We used a machine-learned model to estimate what the named method would give for every value below; these are not calculations or measurements. Some random noise has been added.

For Pd substituting for Zn with a vacancy on the Zn sublattice as its nearest neighbour in zinc-blende ZnS (remark: all defects neutral), surrogate HSE06 gives the binding energy as 2.5 eV.
In the case of the first-neighbour pair formed by Re on the Sc sublattice and one Cu atom in place of a host Sc atom in Sc2O3, the binding energy (drop in energy from two distant neutral defects to one neutral pair) from surrogate HSE06 is 1.73 eV.
For zinc-blende ZnSe containing N substituting for Se and Ta substituting for Zn as nearest neighbours, the binding energy (cost of moving the two defects far apart, all species neutral) at the surrogate HSE06 level of theory is about 4.1 eV.
Surrogate HSE06 | an extra Cr atom between lattice sites and the Cr interstitial on neighbouring sites in MgO | binding energy (drop in energy from two distant neutral defects to one neutral pair) | 5.5 eV
In surrogate HSE06, the defect binding energy (pair and separate parts all uncharged, positive means bound) associated with an interstitial Cr atom next to Si occupying one O site in hexagonal La2O3 is 3.6 eV.
For the S interstitial and the Cu-on-N substitution side by side in orthorhombic Si2N2O, the binding energy (neutral pair relative to its separate neutral parts, positive if bound) at the surrogate HSE06 level of theory is about 4.07 eV.
Based on surrogate HSE06, the binding energy for the Au_Zn substitutional defect immediately neighbouring one Ge atom in place of a host Zn atom in ZnS (remark: all defects neutral) is estimated at about 3.7 eV.
What does surrogate HSE06 give for the binding energy (energy released when two neutral defects form a neutral pair) of a single vanadium atom replacing Ga paired with one C atom in an interstitial position at nearest-neighbour distance in zinc-blende GaAs? about 2.9 eV.
In this work, the neutral-pair binding energy (positive when the pair is more stable than its separate neutral parts) for substitutional P on the La site immediately neighbouring the N-on-O substitution in rhombohedral LaAlO3 at the surrogate HSE06 level is about 4.2 eV.
Note on WS2 (P63/mmc) containing C at a site normally held by S and Ru substituting for W as nearest neighbours: neutral complex binding energy with surrogate HSE06 is 0.95 eV.
Surrogate HSE06 puts the neutral-state binding energy for the 1NN complex of one Mo atom in an interstitial position with the Hf_i defect in Al2O3 (C2/m) at about 1.6 eV.
For reference, the surrogate HSE06 neutral complex binding energy for Bi on the O sublattice and one O atom in an interstitial position side by side in Cu2O (Pn-3m) is 0.5 eV.
Note on P on the O sublattice and substitutional C on the O site side by side in Hf0.5Zr0.5O2 in hafnia's polar orthorhombic form, with Hf and Zr in alternate (001) planes (remark: all defects neutral): pair binding energy with surrogate HSE06 is about 2.39 eV.
At the surrogate HSE06 level, the pair binding strength (energy by which the neutral pair lies below its separate neutral constituents) for one Re atom in place of a host Ca atom directly beside one Sc atom in place of a host Ca atom in CaF2 (Fm-3m) is about 0.53 eV.
The table lists the surrogate HSE06 neutral-pair binding energy (positive when the pair is more stable than its separate neutral parts) for a defect pair in zinc-blende ZnS with the Ti interstitial next to one Zr atom in an interstitial position as 1.95 eV.
Estimated pair binding energy (energy of the isolated neutral defects minus that of the neutral pair) for a complex of interstitial Cr and a single Ga atom replacing Si at nearest-neighbour separation in Si3N4 (surrogate HSE06): 5.00 eV.
The surrogate HSE06 number for the pair binding energy (energy of the isolated neutral defects minus that of the neutral pair) of a defect pair in BN (F-43m) with the N vacancy next to Mn at an interstitial site is about 5.8 eV.
